Ca3 S8 Sc4 in #12, neutral Vac_S defect, S-rich; ML-DFT (r2SCAN); defect formation enthalpy ΔH_f: 4.9 eV
YSb3S6 in P21/m, neutral Y vacancy, Y-rich; ML-r²SCAN+rVV10; defect formation enthalpy ΔH_f: 7.6 eV
Tl2CaPaTe4 in P2/m, neutral Te vacancy, Te-rich; ML-r²SCAN+rVV10; defect formation enthalpy ΔH_f: 3.4 eV
B3 La1 O6 in #5, neutral Vac_O defect, O-rich; ML-DFT (r2SCAN); defect formation enthalpy ΔH_f: 5.9 eV
Ga1 In5 S6 in #11, neutral Vac_S defect, S-rich; ML-DFT (r2SCAN); defect formation enthalpy ΔH_f: 2.1 eV
Au2 O2 Pb1 Se4 Zr1 in #2, neutral Vac_Zr defect, Zr-rich; ML-DFT (r2SCAN); defect formation enthalpy ΔH_f: 9.8 eV
Bi2Ti2O7 in P21, neutral Ti vacancy, Ti-rich; ML-DFT (r2SCAN); defect formation enthalpy ΔH_f: 12.6 eV
Au2 In1 Mg3 in #26, neutral Vac_Mg defect, Mg-rich; ML-DFT (r2SCAN); defect formation enthalpy ΔH_f: 1.0 eV
Cu1 K2 Nb1 S4 in #5, neutral Vac_Cu defect, Cu-rich; ML-DFT (r2SCAN); defect formation enthalpy ΔH_f: 1.6 eV
Na2 O9 Si3 Zr1 in #176, neutral Vac_O defect, O-rich; ML-hybrid DFT (HSE06); defect formation enthalpy ΔH_f: 5.8 eV
Li1 Rh1 S2 in #227, neutral Vac_S defect, S-rich; ML-HSE06+D3; defect formation enthalpy ΔH_f: 2.6 eV
Co4 Ge1 N1 in #190, neutral Vac_N defect, N-rich; ML-DFT (r2SCAN); defect formation enthalpy ΔH_f: 0.3 eV
HfSc3Ti4 in Pm-3m, neutral Ti vacancy, Ti-rich; ML-DFT (r2SCAN); defect formation enthalpy ΔH_f: 1.4 eV
Lu3 O12 P1 Sb2 in #146, neutral Vac_Lu defect, Lu-rich; ML-DFT (r2SCAN); defect formation enthalpy ΔH_f: 14.5 eV
Al1 Ga2 Mg4 Sc5 in #65, neutral Vac_Mg defect, Mg-rich; ML-DFT (r2SCAN); defect formation enthalpy ΔH_f: 1.0 eV
N1 Sc4 Si1 Sn1 in #63, neutral Vac_N defect, N-rich; ML-DFT (r2SCAN); defect formation enthalpy ΔH_f: 4.2 eV
TaMnP in P21/m, neutral P vacancy, P-rich; ML-DFT (r2SCAN); defect formation enthalpy ΔH_f: 3.1 eV
LaNiB3O7 in Cmme, neutral O vacancy, O-rich; ML-DFT (r2SCAN); defect formation enthalpy ΔH_f: 6.2 eV
Al2 Mn1 O6 Sr1 in #148, neutral Vac_O defect, O-rich; ML-r²SCAN+rVV10; defect formation enthalpy ΔH_f: 4.0 eV
AlVCr6SiC in R3m, neutral C vacancy, C-rich; ML-DFT (r2SCAN); defect formation enthalpy ΔH_f: 1.6 eV
Sr7Cr8O24 in I4/mmm, neutral O vacancy, O-rich; ML-DFT (r2SCAN); defect formation enthalpy ΔH_f: 1.2 eV
Ta6Cu7 in R-3m, neutral Ta vacancy, Ta-rich; ML-DFT (r2SCAN); defect formation enthalpy ΔH_f: 2.6 eV
Mg1 O8 Te3 in #15, neutral Vac_O defect, O-rich; ML-DFT (r2SCAN); defect formation enthalpy ΔH_f: 2.1 eV
Al1 N3 Ta4 in #194, neutral Vac_N defect, N-rich; ML-DFT (r2SCAN); defect formation enthalpy ΔH_f: 1.4 eV